Surrogate-model predictions

crystal	symmetry	system	functional	remark	result
monoclinic hafnium dioxide	#14	(Oᵢ–Kᵢ) defect complex	ML-predicted HSE	-	complex binding energy (energy cost of separating the pair) for EF = Ev + Eg/2 0.99 eV
4H-silicon carbide	-	(S(C)–Cl(C)) defect complex	ML-HSE	-	complex binding energy (energy cost of separating the pair) for Cl(C)⁰ + S(C)¹⁺ ⇌ (Cl(C)-S(C))¹⁺ 0.85 eV
corundum aluminium oxide	-	aluminum-vacancy-assisted migration of aluminum-site tungsten, q = -3	ML-predicted r²SCAN	-	migration barrier 2.79 eV
beta-silicon nitride	-	defect pair of a vanadium interstitial and a hydrogen interstitial	ML-estimated HSE	-	complex binding energy (energy cost of separating the pair) for Hᵢ¹⁺ + vanadiumᵢ¹⁺ ⇌ (Hᵢ-vanadiumᵢ)²⁺ -0.35 eV
wurtzite GaN	P63mc	interstitial Mn next to interstitial O	estimated HSE	shallow levels aren't counted	ε(3+/2+) − Ev 0.61 eV
silicon	-	(Coᵢ–N(Si)) defect complex	estimated HSE	-	complex binding energy (energy cost of separating the pair) for N(Si)¹⁻ + Coᵢ¹⁺ ⇌ (N(Si)-Coᵢ)⁰ 1.57 eV
α-quartz silicon dioxide	-	(V(Si)–Zn(Si)) defect complex	ML-predicted HSE	shallow levels aren't counted	ε(4-/6-) − Ev 6.17 eV